Estimates for ideal, clean interfaces

Formula, Theory, Remark, Result
rock-salt indium monotelluride (110) on top of C15 ZrW2(110), ML-estimated r²SCAN+rVV10, -, interface separation energy 2.8 J m⁻²
hexagonal zirconium(10-10) on top of cubic lanthanum dihydride (111), ML-estimated r²SCAN+rVV10, -, interface separation energy 2 J m⁻²
CsCl-type NdCd(110) on top of PbFCl-type NdSF(001), ML-estimated r²SCAN+rVV10, this method failed a lab check: work of separation, interface separation energy 1.4 J m⁻²
hexagonal magnesium diboride (0001) on top of L21 Co2FeAl(110), ML-estimated r²SCAN+rVV10, -, interface separation energy 4.8 J m⁻²
hexagonal vanadium aluminum carbide (0001) on top of cubic TiPtGe(100), ML-estimated r²SCAN+rVV10, this method failed a lab check: work of separation, interface separation energy 4.1 J m⁻²
tetragonal CoPt(001) on top of ilmenite-type calcium stannate (10-14), ML-estimated r²SCAN+rVV10, this method failed a lab check: work of separation, interface separation energy 2 J m⁻²
L12 ThRh3(110) on top of hexagonal molybdenum diselenide (0001), ML-estimated r²SCAN+rVV10, this method failed a lab check: work of separation, interface separation energy 1.6 J m⁻²
ε-GaSe(0001) on top of orthorhombic indium(I) iodide (001), ML-estimated r²SCAN+rVV10, -, interface separation energy 0.2 J m⁻²
R-3m PdCoO2(0001) on R-3m LiPb(01-12), ML-estimated r²SCAN+rVV10, -, interface separation energy 3.1 J m⁻²
fcc copper(110) on top of scheelite-type SrZnF4(112), ML-estimated r²SCAN+rVV10, this method failed a lab check: work of separation, interface separation energy 0.9 J m⁻²
rhombohedral trinickel diselenide (10-11) on top of cubic lithium bromide (100), ML-estimated r²SCAN+rVV10, this method failed a lab check: work of separation, interface separation energy 0.3 J m⁻²
L12 ThRh3(111) on top of cubic vanadium nitride (100), ML-estimated r²SCAN+rVV10, -, interface separation energy 2.4 J m⁻²
trigonal Ti3O(0001) on top of rhombohedral boron(10-11), ML-estimated r²SCAN+rVV10, this method failed a lab check: work of separation, interface separation energy 5.6 J m⁻²
hexagonal Nb3Se4(10-10) on top of cubic Sr3SnO(100), ML-estimated r²SCAN+rVV10, -, interface separation energy 1.3 J m⁻²
Ce(111) on HfC(001) (rock salt structure), ML-estimated r²SCAN+rVV10, "this method has passed no lab check, and failed one on pairs that react", work of interfacial separation per unit area 2.3 J m⁻²
hexagonal cadmium sulfide (11-20) on top of cubic yttrium nitride (100), ML-estimated r²SCAN+rVV10, -, interface separation energy 0.7 J m⁻²
R-3c Al2O3(0001) on R-3m NaRhO2(10-14), ML-estimated r²SCAN+rVV10, -, interface separation energy 1.5 J m⁻²
tetragonal Ti4O5(101) on top of cubic Co2MnSi(211), ML-estimated r²SCAN+rVV10, -, interface separation energy 3.5 J m⁻²
orthorhombic tantalum(V) nitride (110) on top of hexagonal gallium nitride (11-20), ML-estimated r²SCAN+rVV10, -, interface separation energy 1.7 J m⁻²
cubic Co2MnSi(211) on top of tetragonal FeNi(001), ML-estimated r²SCAN+rVV10, -, interface separation energy 4.4 J m⁻²
tantalum nitride (10-11) [P-6m2] on top of tetragonal Nb5Te4(110), ML-estimated r²SCAN+rVV10, -, interface separation energy 2 J m⁻²
Na(110) on OsO2(110) (rutile structure), ML-estimated r²SCAN+rVV10, "this method has passed no lab check, and failed one on pairs that react", work of interfacial separation per unit area 1.6 J m⁻²
rhombohedral PdCoO2(01-12) on top of cubic rubidium bromide (110), ML-estimated r²SCAN+rVV10, this method failed a lab check: work of separation, interface separation energy 0.5 J m⁻²
hexagonal aluminum diboride (10-11) on top of hexagonal cadmium sulfide (0001)B, ML-estimated r²SCAN+rVV10, this method failed a lab check: work of separation, interface separation energy 1.2 J m⁻²
cubic iron(110) on top of tetragonal ditungsten boride (211), ML-estimated r²SCAN+rVV10, -, interface separation energy 5.6 J m⁻²
CuZn(110)/hafnium germanate (001), ML-estimated r²SCAN+rVV10, this method failed a lab check: a work of adhesion's change between two substrates, work of interfacial separation per unit area 0.6 J m⁻²
γ-AgI(110) on top of cubic zinc diselenide (100), ML-estimated r²SCAN+rVV10, -, interface separation energy 0.4 J m⁻²
body-centered tetragonal indium(101) on top of fcc platinum(100), ML-estimated r²SCAN+rVV10, -, interface separation energy 3.9 J m⁻²
Fm-3m Co2MnGa(110) on P4mm BaTiO3(110), ML-estimated r²SCAN+rVV10, this method failed a lab check: work of separation, interface separation energy 1.6 J m⁻²
Cu3Au(111)/corundum-type indium oxide (0001), ML-estimated r²SCAN+rVV10, this method failed a lab check: a work of adhesion's change between two substrates, work of interfacial separation per unit area 2.2 J m⁻²
trigonal lanthanum oxide (01-11) on top of wurtzite-derived Mg2PN3(100), ML-estimated r²SCAN+rVV10, -, interface separation energy 1.8 J m⁻²
cubic V3Ge(110) on top of cubic LaRh2(110), ML-estimated r²SCAN+rVV10, -, interface separation energy 4.7 J m⁻²